Surrogate-model predictions

[surrogate HSE06] 4H-SiC (space group P63mc), sulfur atom occupying a carbon site beside sulfur on the carbon site (remark: shallow levels aren't counted): energy of the +4/+2 transition above the valence band top = 1.51 eV
[estimated HSE06] wurtzite GaN, vacancy left by a missing Ga atom immediately neighbouring an interstitial Li atom: stabilization energy of the pair in v_Ga(-3) + Li_i(+1) → v_Ga–Li_i(-2) = 3.37 eV